{"compound": "MgAlBiTe", "space_group": "R3m", "method": "ML-r2SCAN+rVV10", "valence-band hole effective mass within the ab plane [m_e]": 0.3}
{"compound": "Na2Li3H5", "space_group": "P6_3mc", "method": "ML-r2SCAN+rVV10", "valence-band hole effective mass within the ab plane [m_e]": 2.2}
{"compound": "LaYO3", "space_group": "R3c", "method": "ML-DFT-r2SCAN", "valence-band hole effective mass within the ab plane [m_e]": 3.0}
{"compound": "YHBr2", "space_group": "P6_3/mmc", "method": "ML-r2SCAN+rVV10", "valence-band hole effective mass within the ab plane [m_e]": 1.8}
{"compound": "Sr3Mn2TiO9", "space_group": "P-3m1", "method": "ML-r2SCAN+U", "valence-band hole effective mass within the ab plane [m_e]": 2.0}
{"compound": "Sr2ZnS3", "space_group": "P-3m1", "method": "ML-r2SCAN+rVV10", "valence-band hole effective mass within the ab plane [m_e]": 1.1}
{"compound": "AlH3", "space_group": "P6_3cm", "method": "ML-DFT-r2SCAN", "valence-band hole effective mass within the ab plane [m_e]": 1.6}
{"compound": "Ba5B4TeO14", "space_group": "P4/mnc", "method": "ML-DFT-r2SCAN", "valence-band hole effective mass within the ab plane [m_e]": 6}
{"compound": "Na4CdP5O15Cl", "space_group": "P4", "method": "ML-DFT-r2SCAN", "valence-band hole effective mass within the ab plane [m_e]": 19}
{"compound": "Cs2Rb3CuSb2", "space_group": "R-3m", "method": "ML-r2SCAN+rVV10", "valence-band hole effective mass within the ab plane [m_e]": 2.1}
{"compound": "CdI2", "space_group": "R-3m", "method": "ML-r2SCAN+rVV10", "valence-band hole effective mass within the ab plane [m_e]": 1.1}
{"compound": "CsPdCl2Br", "space_group": "P4/mmm", "method": "ML-r2SCAN+rVV10", "valence-band hole effective mass within the ab plane [m_e]": 2.9}
{"compound": "ZnMn2InCl4", "space_group": "I-42m", "method": "ML-r2SCAN+rVV10", "valence-band hole effective mass within the ab plane [m_e]": 2.1}
{"compound": "Li2InGaS4", "space_group": "I-4", "method": "ML-DFT-r2SCAN", "valence-band hole effective mass within the ab plane [m_e]": 1.2}
{"compound": "RhSF", "space_group": "P3m1", "method": "ML-r2SCAN+rVV10", "valence-band hole effective mass within the ab plane [m_e]": 1.5}
{"compound": "CaNbF6", "space_group": "R-3m", "method": "ML-DFT-r2SCAN", "valence-band hole effective mass within the ab plane [m_e]": 20}
{"compound": "TlLaSnCl6", "space_group": "P-31c", "method": "ML-r2SCAN+rVV10", "valence-band hole effective mass within the ab plane [m_e]": 1.8}
{"compound": "Sn3Ca2Cl10", "space_group": "R-3m", "method": "ML-r2SCAN+rVV10", "valence-band hole effective mass within the ab plane [m_e]": 2.3}
{"compound": "CsPrS2", "space_group": "P6_3/mmc", "method": "ML-r2SCAN+rVV10", "valence-band hole effective mass within the ab plane [m_e]": 1.1}
{"compound": "CsAgMgSe2", "space_group": "I-4m2", "method": "ML-r2SCAN+rVV10", "valence-band hole effective mass within the ab plane [m_e]": 1.1}
{"compound": "CrGeTeO6", "space_group": "P42nm", "method": "ML-r2SCAN+U", "valence-band hole effective mass within the ab plane [m_e]": 6}
{"compound": "Ba5Li3O12F", "space_group": "P6_3/m", "method": "ML-r2SCAN+U", "valence-band hole effective mass within the ab plane [m_e]": 9}
{"compound": "Sr2TlO3F", "space_group": "P4/nmm", "method": "ML-r2SCAN+U", "valence-band hole effective mass within the ab plane [m_e]": 0.5}
{"compound": "NaTc(SO4)2", "space_group": "R-3", "method": "ML-DFT-r2SCAN", "valence-band hole effective mass within the ab plane [m_e]": 7}